Estimated by a model fitted to DFT

Crystal, Theory, Remark, Work of separation [J/m²]
P-6m2 NbN(10-11) on Fm-3m Li2S(111), ML-r2SCAN+rVV10, this method failed a lab check: work of separation, 1.2
NbAs2(10-1) covered by NbB(111), ML-r2SCAN+rVV10, -, 2.38
TbHg(100) covered by ScSi(111), ML-r2SCAN+rVV10, -, 2.37
ZrRu(111) covered by AlB2-type YSi2(10-10), ML-r2SCAN+rVV10, -, 4.62
Pmmn CuTe(001) on F-43m NbRuSb(100), ML-r2SCAN+rVV10, this method failed a lab check: work of separation, 1.09
Zn(0001)/ZnTiO3(10−14), ML-r2SCAN+rVV10, this method failed a lab check: a work of adhesion's change between two substrates, 0.63
Au(100) covered by NbAs(001), ML-r2SCAN+rVV10, -, 3.46
TaSb2(10-1) covered by NbPd3(101), ML-r2SCAN+rVV10, -, 2.73
Si2N2O(100) covered by IrGe(011), ML-r2SCAN+rVV10, this method failed a lab check: work of separation, 1.92
PbTe(100) covered by TmMg(100), ML-r2SCAN+rVV10, this method failed a lab check: work of separation, 1.85
Nb2Se9(010) covered by ZnAl2Te4(100), ML-r2SCAN+rVV10, -, 0.35
YPtSb(100) covered by Ag2SiS3(001), ML-r2SCAN+rVV10, -, 1.29
Li2Se(111) covered by YB4(100), ML-r2SCAN+rVV10, this method failed a lab check: work of separation, 1.09
K3Sb(0001) covered by RuAl(100), ML-r2SCAN+rVV10, this method failed a lab check: work of separation, 1.63
Fm-3m PtSn2(111) on R-3m RbLuS2(10-14), ML-r2SCAN+rVV10, this method failed a lab check: work of separation, 0.5
F-43m AlSb(111)B on Fd-3m C(111), ML-r2SCAN+rVV10, -, 3.33